Learned estimates of DFT results (not first-principles results)

ML-DFT-HSE06 run on CuCdAsO4 [Cmcm], (100) surface, from the bulk band edges finished: ionization potential (IP) = 6.09 eV
ML-DFT-r2SCAN run on Nd₈Cr₅Co₃Ge₁₅Ir₉ [Pnma], (011) surface finished: work function Φ = 3.71 eV
ML-DFT-r2SCAN run on TiIn₂ZnN₄ [I4̄2m], at a temperature of 300 K finished: lattice contribution to thermal conductivity in the isotopically pure limit = 38 W/(m K)
ML-r²SCAN+rVV10 run on LaCuOS(102) covered by YbHg(110) (remark: this method failed a lab check) finished: interfacial work of separation = 1.34 J/m²
ML-r²SCAN with hybrid band edges run on SiGe₃/amorphous Hf₀.₈Dy₀.₂O₁.₉ interface (remark: a learned potential made the glass; this method failed a lab check; 4f levels left out) finished: conduction band discontinuity ΔEc (positive if higher in Hf₀.₈Dy₀.₂O₁.₉) = 2.41 eV
ML-r²SCAN+rVV10 run on Cs4ZrNb2S4O5 [R-3m] finished: effective mass of a hole (m*h) = 1.83 m_0
ML-DFT-r2SCAN run on Al₁₂MgSc₃ [P4/mmm] finished: enthalpy of formation = -0.34 eV/atom
ML-DFT-PBEsol run on Ti₂ScYGe₂ [P4mm] finished: ρ(300 K) = 50 uOhm cm
ML-r²SCAN+rVV10 run on melt-quenched amorphous Ge₀.₇₉B₀.₂₁O₁.₈₉₅ (remark: a learned potential made the glass) finished: mass density (ρ) = 3.34 g/cm3
ML-r²SCAN+rVV10 run on Sr6Te3Se2S [C2/m] finished: shear modulus = 27.5 GPa
ML-DFT-r2SCAN run on cobalt(II) tantalate (CoTa₂O₆) [P2₁/c], (201) surface finished: ionization potential (IP) = 6.19 eV
ML-r²SCAN+rVV10 run on dipotassium sulfide (K₂S) [I4/mcm] finished: compression modulus = 21.4 GPa
ML-DFT-r2SCAN run on molybdenum containing dissolved scandium at 900 kelvin finished: free energy of solute segregation to grain boundaries = -0.47 eV
ML-r²SCAN+rVV10 run on copper(II) hexafluorozirconate (CuZrF₆) [I4/mmm], (101) surface finished: specific surface energy = 0.43 J/m²
an ML model of the study of a defect (r²SCAN, against HSE06's band edges) run on γ-BWO, Gaᵢ defect (remark: further charges may be stable) finished: defect formation energy (DFE) with EF at the center of the band gap, under defect-favoring growth conditions = -0.03 eV
ML-DFT-r2SCAN run on Bi₃SnAg₃Tm₄S₁₄ [P2₁/c] finished: κL (avg., isotopically pure, 300 K, r2SCAN-BTE) = 0.80 W/(m K)